Neural-network predictions for known or invented materials (not simulated directly):

crystal, method, remark, modulus of elasticity [GPa]
a-IrB (atomic ratio Ir:B = 88:12), ML-r²SCAN, a learned potential made the glass; the modulus is about 15% above a fully relaxed glass's, 170
non-crystalline Ge11.1B10.7Si9.7P3.1O65.4, ML-r2SCAN+rVV10, a learned potential made the glass, 45.3